Neural-network predictions for known or invented materials.

Cs<sub>2</sub>Pb<sub>3</sub>PuS<sub>6</sub> (P2/m, monoclinic) by ML-r²SCAN -> predicted band gap 0.5 eV
In<sub>x</sub>Ga<sub>1−x</sub>As (x = 0.25)/Cd<sub>0.3125</sub>Mg<sub>0.6875</sub>S<sub>0.0625</sub>Se<sub>0.9375</sub> interface, strained to Zn<sub>0.52</sub>Cd<sub>0.48</sub>Se (001) by ML-HSE06 + spin-orbit coupling (remark: this method failed a lab check) -> hole barrier from the first layer into the second 1.5 eV
Zn2GaO2N (Cmc21), (221) surface by ML-r²SCAN -> ionization potential 5.9 eV
Cs<sub>2</sub>GeNa<sub>2</sub>O<sub>4</sub> (P-1, triclinic) by ML-r²SCAN (remark: without LO-TO splitting) -> highest zone-center phonon frequency 705 cm⁻¹